Surrogate-model predictions for materials that may not exist

| formula | method | remark | dens. [g cm⁻³] |
|---|---|---|---|
| glassy Ag₁₆Ga₇Se₇₇ | ML-r2SCAN+rVV10 | a learned potential made the glass | 5.2 |